glassy Si-B-O-N (cation ratio Si:B = 63:37, N/(N+O) = 0.19) was studied in ML-r2SCAN with HSE06's shift (remark: a learned potential made the glass; this method failed a lab check), where its predicted Tauc gap equals 5.80 eV.

Within ML-r2SCAN meta-GGA, LaScSiO (space group P2$_{1}$) is found to have a predicted bandgap of 0.00 eV.

Within ML-r2SCAN+rVV10, the Mo$_{3}$B$_{2}$(100)/hexagonal CdSe(0001)A interface (remark: this method failed a lab check) is found to have a work of separation W$_{sep}$ of 2.16 J m⁻².

Within ML-r2SCAN meta-GGA, Mg$_{2}$Sc$_{4}$Ge$_{3}$Pt$_{9}$ (space group P$\bar{3}$) is found to have a predicted bandgap of 0.00 eV.

GaN covered by a-Hf$_{0.9}$Ca$_{0.1}$O$_{1.9}$ was studied in ML-r2SCAN with hybrid band edges (remark: a learned potential made the glass; this method failed a lab check), where its electron injection barrier equals 1.93 eV.

Within ML-r2SCAN+U, CaSmFeTaO6 (space group Pc) is found to have an effective hole mass of 19.1 m₀.

Within ML-r2SCAN meta-GGA, the rhenium–nitrogen anti-site defect pair in WReN (space group P6$_{3}$mc) (charge: 0) is found to have an antisite pair formation energy (nearby sites) of 6.69 eV.

Mn7Ni12MoO32 (space group P1) was studied in ML-r2SCAN+U, where its predicted bandgap equals 0.53 eV.